# Learned estimates of DFT results (not simulated directly)

Q: What does ML-r2SCAN with HSE06's shift give for 83.7TiO₂–16.3Ta₂O₅ glass (mol%) (remark: a learned potential made the glass; this method failed a lab check)?
A: The estimated Eg (Tauc) is 4.1 eV.

Task: estimate the ML-r2SCAN with HSE06's shift result for 75Ta₂O₅–25Y₂O₃ glass (mol%) (remark: a learned potential made the glass; this method failed a lab check).
Answer: estimated Eg (Tauc) 4.8 eV

Task: estimate the ML-r2SCAN with HSE06's shift result for 72.3HfO₂–23ZrO₂–4.7Ta₂O₅ glass (mol%) (remark: a learned potential made the glass; this method failed a lab check).
Answer: estimated Eg (Tauc) 5.1 eV

Task: estimate the ML-r2SCAN with HSE06's shift result for 38.8Al₂O₃–45SiO₂–16.3B₂O₃ glass (mol%) (remark: a learned potential made the glass; this method failed a lab check).
Answer: estimated Eg (Tauc) 6.5 eV

Q: What does ML-r2SCAN with HSE06's shift give for Y₂₀Te₇₁S₉ glass (remark: a learned potential made the glass; this method failed a lab check)?
A: The estimated Eg (Tauc) is 0.9 eV.

Q: What does ML-r2SCAN with HSE06's shift give for Ge₄₂Se₄₈S₁₀ glass (remark: a learned potential made the glass; this method failed a lab check)?
A: The estimated Eg (Tauc) is 1.3 eV.

Q: What does ML-r2SCAN with HSE06's shift give for amorphous As50Ga50 (remark: a learned potential made the glass; this method failed a lab check)?
A: The estimated Eg (Tauc) is 1.1 eV.

Q: What does ML-r2SCAN with HSE06's shift give for amorphous Si89Al7Ba4 oxynitride with 65% N (remark: a learned potential made the glass; this method failed a lab check)?
A: The estimated Eg (Tauc) is 4.9 eV.

Task: estimate the ML-r2SCAN with HSE06's shift result for Ge₂₇Sb₂₇Se₄₆ glass (remark: a learned potential made the glass; this method failed a lab check).
Answer: estimated Eg (Tauc) 0.7 eV

Task: estimate the ML-r2SCAN with HSE06's shift result for 69GeO₂–31WO₃ glass (mol%) (remark: a learned potential made the glass; this method failed a lab check).
Answer: estimated Eg (Tauc) 4.5 eV

Q: What does ML-r2SCAN with HSE06's shift give for 89BaO–6GeO₂–5TeO₂ glass (mol%) (remark: a learned potential made the glass; this method failed a lab check)?
A: The estimated Eg (Tauc) is 3.6 eV.

Q: What does ML-r2SCAN with HSE06's shift give for La₀.₅₁Si₀.₄₆Y₀.₀₃O₁.₄₈₃N₀.₁₆₅ glass (remark: a learned potential made the glass; this method failed a lab check)?
A: The estimated Eg (Tauc) is 5.0 eV.

Q: What does ML-r2SCAN with HSE06's shift give for amorphous Sb37Te4Se59 (remark: a learned potential made the glass; this method failed a lab check)?
A: The estimated Eg (Tauc) is 1.3 eV.

Q: What does ML-r2SCAN with HSE06's shift give for 56B₂O₃–44Na₂O glass (mol%) (remark: a learned potential made the glass; this method failed a lab check)?
A: The estimated Eg (Tauc) is 6.1 eV.

Task: estimate the ML-r2SCAN with HSE06's shift result for amorphous Ba38Ta30Zr28La4 oxide (remark: a learned potential made the glass; this method failed a lab check).
Answer: estimated Eg (Tauc) 5.2 eV

Q: What does ML-r2SCAN with HSE06's shift give for 67.1SnO₂–13.4Ga₂O₃–8.5In₂O₃–11ZnO glass (mol%) (remark: a learned potential made the glass; this method failed a lab check)?
A: The estimated Eg (Tauc) is 2.3 eV.

Task: estimate the ML-r2SCAN with HSE06's shift result for amorphous Zr43K23Sc20La14 oxynitride with 31% N (remark: a learned potential made the glass; this method failed a lab check).
Answer: estimated Eg (Tauc) 3.4 eV

Task: estimate the ML-r2SCAN with HSE06's shift result for 24.2B₂O₃–32.3SiO₂–27.3TiO₂–16.1WO₃ glass (mol%) (remark: a learned potential made the glass; this method failed a lab check).
Answer: estimated Eg (Tauc) 4.5 eV

Task: estimate the ML-r2SCAN with HSE06's shift result for Al₃₈Te₂₈Se₃₄ glass (remark: a learned potential made the glass; this method failed a lab check).
Answer: estimated Eg (Tauc) 1.9 eV

Q: What does ML-r2SCAN with HSE06's shift give for 66.3SiO₂–14.3Al₂O₃–19.4MgO glass (mol%) (remark: a learned potential made the glass; this method failed a lab check)?
A: The estimated Eg (Tauc) is 6.3 eV.

Task: estimate the ML-r2SCAN with HSE06's shift result for 49SiO₂–35PbO–16SrO glass (mol%) (remark: a learned potential made the glass; this method failed a lab check).
Answer: estimated Eg (Tauc) 4.0 eV

Q: What does ML-r2SCAN with HSE06's shift give for amorphous Si90P5B5 oxide (remark: a learned potential made the glass; this method failed a lab check)?
A: The estimated Eg (Tauc) is 8.1 eV.

Q: What does ML-r2SCAN with HSE06's shift give for B₀.₆₂In₀.₃₈O₁.₁₂₈N₀.₂₄₈ glass (remark: a learned potential made the glass; this method failed a lab check)?
A: The estimated Eg (Tauc) is 3.7 eV.

Q: What does ML-r2SCAN with HSE06's shift give for As₅₈Ge₁₅Te₁₀Se₁₇ glass (remark: a learned potential made the glass; this method failed a lab check)?
A: The estimated Eg (Tauc) is 0.8 eV.

Q: What does ML-r2SCAN with HSE06's shift give for amorphous Si76Al15Ti9 oxynitride with 30% N (remark: a learned potential made the glass; this method failed a lab check)?
A: The estimated Eg (Tauc) is 3.8 eV.

Task: estimate the ML-r2SCAN with HSE06's shift result for amorphous Al66Zn20La14 oxide (remark: a learned potential made the glass; this method failed a lab check).
Answer: estimated Eg (Tauc) 5.2 eV

Q: What does ML-r2SCAN with HSE06's shift give for Sn₂₉Te₁₃Se₅₈ glass (remark: a learned potential made the glass; this method failed a lab check)?
A: The estimated Eg (Tauc) is 0.9 eV.

Task: estimate the ML-r2SCAN with HSE06's shift result for amorphous La72Hf15Si13 oxynitride with 31% N (remark: a learned potential made the glass; this method failed a lab check).
Answer: estimated Eg (Tauc) 3.4 eV

Q: What does ML-r2SCAN with HSE06's shift give for amorphous Ge51Hf26Nb20Ta3 oxide (remark: a learned potential made the glass; this method failed a lab check)?
A: The estimated Eg (Tauc) is 4.7 eV.

Q: What does ML-r2SCAN with HSE06's shift give for P₇W₈₄Se₉ glass (remark: a learned potential made the glass; this method failed a lab check)?
A: The estimated Eg (Tauc) is 2.8 eV.

Q: What does ML-r2SCAN with HSE06's shift give for amorphous Hf66Ni24B10 oxide (remark: a learned potential made the glass; this method failed a lab check)?
A: The estimated Eg (Tauc) is 4.9 eV.

Task: estimate the ML-r2SCAN with HSE06's shift result for Al₀.₈₈Y₀.₁₂O₀.₉₄₇N₀.₃₆₈ glass (remark: a learned potential made the glass; this method failed a lab check).
Answer: estimated Eg (Tauc) 4.6 eV